Machine-learning estimates, not calculations

Compound  Space group  System  Method  Remark  Result
SiC  F-43m  Mg migration by the vacancy mechanism, 3C, on C's site, paired with a vacancy of C, charge -2  surrogate HSE06  -  activation energy for migration 4.75 eV
ZrO2  P42/nmc  Mg on interstitial sites in the +2 charge state, tetragonal  ML-estimated r2SCAN  -  long-range migration barrier 2.05 eV
α-Al2O3  -  oxygen replacing an aluminum atom next to an extra, interstitial iron atom  surrogate HSE06  shallow levels aren't counted  transition level below conduction band (+5/+4) 7.99 eV
monoclinic HfO2  P21/c  tellurium at an oxygen site next to substitutional zirconium on the hafnium sublattice  ML-predicted HSE06  -  binding energy (attraction positive) for Te_O(+2) + Zr_Hf(0) → Te_O–Zr_Hf(+2) 0.19 eV
silicon  -  vacancy-assisted Zr on Si sites (with V_Si) with charge +1  ML-r2SCAN  -  migration barrier 1.95 eV